Surrogate-model predictions

At the estimated HSE06 level, a complex of an extra, interstitial H atom and a Li_i interstitial in α-quartz SiO2 (remark: shallow levels aren't counted) shows a transition level for +2/0 relative to the VBM of 3.59 eV.
At the ML-predicted HSE06 level, the Ca-on-C substitution adjacent to substitutional Ge on the C site in 4H-SiC (remark: shallow levels aren't counted) shows a +1/0 thermodynamic level (from VBM) of 1.14 eV.